Estimates for ideal, clean interfaces

compound	method	work of separation [J/m²]
LaCuOSe(101) on SrCaGe(001)	ML-estimated r2SCAN+rVV10	1.04
Ta2O5(111) on CdF2(111)	ML-estimated r2SCAN+rVV10	1.28